Estimates for ideal, clean interfaces

Q: What does estimated r²SCAN+rVV10 give for the Li(110)–CaZrO3(001) interface (remark: this method failed a lab check: a work of adhesion's change between two substrates)?
A: The W_sep is 1.12 J/m^2.

Q: What does estimated r²SCAN+rVV10 give for P63/mmc Os(0001) on Fd-3m LuIr2(111)?
A: The W_sep is 5.32 J/m^2.

Task: estimate the estimated r²SCAN+rVV10 result for Pa-3 MgTe2(110) on Cmc21 BaMgF4(010).
Answer: W_sep 0.33 J/m^2

Q: What does estimated r²SCAN+rVV10 give for tetragonal InGaSb2(001) [zincblende (100)]/cubic BaS(100)?
A: The W_sep is 0.69 J/m^2.

Task: estimate the estimated r²SCAN+rVV10 result for Pm-3m RuAl(110) on P42/ncm AuBr(001) (remark: this method failed a lab check: work of separation).
Answer: W_sep 0.79 J/m^2

Task: estimate the estimated r²SCAN+rVV10 result for the Sr(001)–Pt-ended PtCoO2(0001) interface (remark: this method has passed no lab check, and failed one on pairs that react).
Answer: W_sep 3.33 J/m^2

Task: estimate the estimated r²SCAN+rVV10 result for tetragonal Ti5Te4(100)/tetragonal ZrSiSe(001).
Answer: W_sep 0.24 J/m^2

Task: estimate the estimated r²SCAN+rVV10 result for I4/m Ti4O5(001) on P4/ncc Sr3SiO5(101) (remark: this method failed a lab check: work of separation).
Answer: W_sep 1.79 J/m^2

Q: What does estimated r²SCAN+rVV10 give for I41/amd WB(001) on C2/m Ti8Se3(20-1)?
A: The W_sep is 4.64 J/m^2.

Q: What does estimated r²SCAN+rVV10 give for cubic PtIn2(110)/hexagonal PtSn(10-11)?
A: The W_sep is 2.15 J/m^2.

Task: estimate the estimated r²SCAN+rVV10 result for Pnma TiB(101) on P4/nmm TaMoN(001).
Answer: W_sep 2.99 J/m^2

Q: What does estimated r²SCAN+rVV10 give for Cmcm ScGe(010) on P4mm PbTiO3(210) (remark: this method failed a lab check: work of separation)?
A: The W_sep is 2.11 J/m^2.

Q: What does estimated r²SCAN+rVV10 give for rhombohedral KYS2(10-14)/orthorhombic BaPbO3(121)?
A: The W_sep is 0.83 J/m^2.

Q: What does estimated r²SCAN+rVV10 give for Pm-3m TmIn3(111) on P63/mmc AuSn(10-11)?
A: The W_sep is 1.73 J/m^2.

Task: estimate the estimated r²SCAN+rVV10 result for P63/mmc Ho(0001) on P6/mmm YSi2(10-10).
Answer: W_sep 2.79 J/m^2

Task: estimate the estimated r²SCAN+rVV10 result for orthorhombic Cu3Al(001)/orthorhombic AlGaN2(110) [wurtzite (10-10)] (remark: this method failed a lab check: work of separation).
Answer: W_sep 2.22 J/m^2

Task: estimate the estimated r²SCAN+rVV10 result for I-42d ZnGeP2(101) on C2/m Zn2V2O7(110).
Answer: W_sep 0.61 J/m^2

Q: What does estimated r²SCAN+rVV10 give for cubic YH2(110)/trigonal Mg4Nb2O9(0001) (remark: this method failed a lab check: work of separation)?
A: The W_sep is 1.45 J/m^2.

Task: estimate the estimated r²SCAN+rVV10 result for orthorhombic NiSi(011)/cubic TiRe(100).
Answer: W_sep 5.13 J/m^2

Q: What does estimated r²SCAN+rVV10 give for monoclinic TaS3(10-1)/orthorhombic TiSi(001)?
A: The W_sep is 0.88 J/m^2.

Task: estimate the estimated r²SCAN+rVV10 result for cubic Nb3Sn(110)/monoclinic Hf2Te(001).
Answer: W_sep 2.5 J/m^2

Q: What does estimated r²SCAN+rVV10 give for Os(0001) on ZnF2(110) (rutile structure) (remark: this method failed a lab check: a work of adhesion's change between two substrates)?
A: The W_sep is 0.82 J/m^2.

Task: estimate the estimated r²SCAN+rVV10 result for monoclinic Ni3Sn4(001)/rhombohedral LiPb(01-12).
Answer: W_sep 1.24 J/m^2

Task: estimate the estimated r²SCAN+rVV10 result for cubic PbS(110)/hexagonal MoSe2(0001).
Answer: W_sep 0.41 J/m^2

Q: What does estimated r²SCAN+rVV10 give for tetragonal TiAl3(112)/orthorhombic ZrSi2(001)?
A: The W_sep is 2.73 J/m^2.

Q: What does estimated r²SCAN+rVV10 give for the Ga(010)–WO2(100) interface (remark: this method has passed no lab check, and failed one on pairs that react)?
A: The W_sep is 1.48 J/m^2.

Q: What does estimated r²SCAN+rVV10 give for P6/mmm LaGa2(10-12) on C2/m TiO(20-1)?
A: The W_sep is 1.6 J/m^2.

Task: estimate the estimated r²SCAN+rVV10 result for cubic LaCd(100)/cubic Ni(100).
Answer: W_sep 3.65 J/m^2

Task: estimate the estimated r²SCAN+rVV10 result for tetragonal MnGa(001)/tetragonal LaCuOS(101) (remark: this method failed a lab check: work of separation).
Answer: W_sep 1.84 J/m^2

Q: What does estimated r²SCAN+rVV10 give for hexagonal Co(10-10)/cubic Pd(100)?
A: The W_sep is 3.55 J/m^2.

Task: estimate the estimated r²SCAN+rVV10 result for F-43m ZnSe(110) on Pm-3m UO3(110).
Answer: W_sep 0.83 J/m^2

Task: estimate the estimated r²SCAN+rVV10 result for the Ce(001)–MgF2(110) interface (remark: this method failed a lab check: a work of adhesion's change between two substrates).
Answer: W_sep 0.83 J/m^2